Neural-network predictions for known or invented materials (not simulated directly)

SrLaMgTaO6 (No. 7), point defect F_{O}
functional: ML-r2SCAN with HSE06 band edges
remark: further charges may be stable
(+/0) charge transition level above the VBM: 4.96 eV